* In3VO6 in R-3: ML-r2SCAN+U and PBEsol+U electronic permittivity 5.1
* BGaOxNy glass (B:Ga = 87:13, O:N = 50:50): ML-r2SCAN+rVV10 (remark: a learned potential made the glass) Young's modulus 90 GPa
* SnIn8Cd2Se3S13 in R3m: ML-r²SCAN electronic permittivity by r2SCAN 7.0
* Na2ZnPo2 in Ibam, Zn migration by the interstitial mechanism, path: the easiest: ML-r2SCAN on a learned potential's paths migration barrier 0.4 eV
* YCr(BO3)2 in R-3, (10-14) surface: ML-RPBE adsorption energy of CO by RPBE -0.4 eV
* calcium iron aluminum carbide (CaFeAlC2) in I-4m2: ML-r²SCAN estimated band gap 0.0 eV
* copper gallium sulfide (CuGa5S8) in F-43m, (210)-oriented surface: ML-r2SCAN+rVV10 surface energy 0.6 J/m²
* gallium indium germanide (GaIn2Ge2) in I-4: ML-r2SCAN+rVV10, from the Fermi surface mean plasma frequency 5.3 eV
* indium fluoride (InF5) in Pbcm, (010)-oriented surface, from the bulk band edges: ML-r2SCAN+U+rVV10 ionization potential 11.0 eV
* intermetallic CoPt2Ba2 in Pa-3: ML-GGA-PBEsol bulk modulus 64 GPa
* Cu(100)/LaAsTe(001) contact: ML-r2SCAN+rVV10 with HSE06 band edges (remark: this method failed a lab check) electron barrier 0.0 eV
* KNaZnSe in F-43m: ML-G0W0 with spin-orbit coupling estimated band gap 1.9 eV
* Y4GeSiTe2 in I-4m2: ML-r²SCAN plasma frequency 1.5 eV
* ScGeBO5 in P21/c: ML-r²SCAN electronic permittivity 3.6
* ZnSr2SbP in Cmc21: ML-r2SCAN+rVV10 shear modulus 26 GPa
* MgSn in P4/mmm: ML-GGA-PBEsol shear modulus 11 GPa
* cesium praseodymium indium telluride (Cs2PrInTe4) in P2/c, (201)-oriented surface: ML-r2SCAN+rVV10 surface energy 0.3 J/m²
* As18In37S24Te21 glass: ML-r2SCAN with HSE06's shift (remark: a learned potential made the glass; this method failed a lab check) estimated Tauc gap 0.8 eV
* CaLiPO4(110) slab in I-4, from the bulk band edges: ML-r²SCAN ionization potential 6.8 eV
* monolayer phosphorene on As(0001): ML-r2SCAN+rVV10 unrelaxed work of separation 0.3 J/m²
* Pd(111) on GaN(10−10): ML-r2SCAN+rVV10 with HSE06 band edges electron barrier 1.8 eV
* AgZn2InS4 in I-42m, P on S's site: ML-r2SCAN with HSE06 band edges (remark: further charges may be stable) transition level above valence band (0/-1) 1.0 eV
* intermetallic RhIr2Sn4 in R-3m: ML-r²SCAN energy of formation -0.3 eV per atom
* barium cobalt phosphide (BaCo8P4) in I4/m: ML-r²SCAN resistivity at 300 K 68 μΩ cm